Surrogate-model predictions

| Formula | Space group | System | Theory | Migration barrier [eV] |
|---|---|---|---|---|
| CSi | F-43m, no. 216 | V_Si-mediated Au_Si diffusion, 3C, singly positive | ML-DFT-r2SCAN | 4.25 |